Estimates from a network trained on simulations for materials that may not exist (not calculations).

According to ML-r2SCAN+rVV10, MgB2(10−11) with a RuAl(110) overlayer (remark: this method failed a lab check) has an ideal work of separation of 3.4 J/m^2. At the ML-r2SCAN+rVV10 level, WO3(−101) with an Al3Sc(111) overlayer (remark: this method failed a lab check) shows an ideal work of separation of 1.5 J/m^2. At the ML-r2SCAN+rVV10 level, La2SiO5(100) with an In(101) overlayer (remark: this method failed a lab check) shows an ideal work of separation of 0.8 J/m^2. According to ML-r2SCAN+rVV10, Nb-terminated Nb2AlC(0001) with a Mo(110) overlayer (remark: this method failed a lab check) has an ideal work of separation of 5.4 J/m^2. At the ML-r2SCAN+rVV10 level, Tl(0001) on TiSi2(111) (C54 structure) (remark: this method failed a lab check) shows an ideal work of separation of 1.0 J/m^2. According to ML-r2SCAN+rVV10, YAlO3(100) with a Pt(001) overlayer (remark: this method failed a lab check) has an ideal work of separation of 1.6 J/m^2. At the ML-r2SCAN+rVV10 level, YF3(001) with a RuAl(110) overlayer (remark: this method failed a lab check) shows an ideal work of separation of 0.7 J/m^2. According to ML-r2SCAN+rVV10, Ni2B(112) with an Ag(001) overlayer (remark: this method failed a lab check) has an ideal work of separation of 2.6 J/m^2. At the ML-r2SCAN+rVV10 level, KBr(001) with a CoAl(110) overlayer (remark: this method failed a lab check) shows an ideal work of separation of 0.3 J/m^2. According to ML-r2SCAN+rVV10, Pd2Si(10−11) with an Ir(111) overlayer (remark: this method failed a lab check) has an ideal work of separation of 3.4 J/m^2. At the ML-r2SCAN+rVV10 level, NiGe(210) with a Sb(0001) overlayer (remark: this method failed a lab check) shows an ideal work of separation of 0.9 J/m^2. According to ML-r2SCAN+rVV10, Nb2C(01−11) with an In(101) overlayer (remark: this method failed a lab check) has an ideal work of separation of 2.3 J/m^2.